Learned estimates of DFT results for possibly hypothetical materials (not simulated directly).

Ti3Mn8In in No. 8 by ML-r²SCAN -> C_abs/V of a small sphere in water (700–1350 nm) 3.72 μm²/μm³
La4W3C4N in No. 156 by ML-r²SCAN -> lateral contraction ratio ν 0.274
SrYPd2Ga2 in No. 164 by ML-r²SCAN -> V/N 22.3 A^3/atom
Ca2NiGa3Sb4 in No. 115 by ML-r²SCAN -> absorptance averaged over the solar spectrum in the opaque limit 45.2 %